Neural-network predictions for known or invented materials (not calculations).

[an ML model of a dielectric-dependent hybrid + SOC] β-Al0.75Ga1.25O3/β-AlGaO3 on β-Al0.5Ga1.5O3(−201) (remark: this method failed a lab check): ΔE_v (β-Al0.75Ga1.25O3 relative to β-AlGaO3) = 0.08 eV